Values estimated by a neural network for materials that may not exist (not first-principles results):

Crystal	Space group	Functional	Maximum plasma frequency [eV]
orthorhombic Sc<sub>2</sub>TiPd<sub>5</sub>	Pbam	ML-DFT-r2SCAN	3.3
HoHf7Sc7SbRh8	P4/mmm	ML-DFT-r2SCAN	3.6